{"formula": "ordered Cs0.5Na0.5MgReO5", "sg": "P4/nmm", "case": "(1 0 1) surface plane", "xc": "ML-r2SCAN", "ionisation energy [eV]": 5.75}
{"formula": "La4Nb3Ge17", "sg": "P21/m", "xc": "ML-r2SCAN", "modulus of rigidity (G) [GPa]": 58}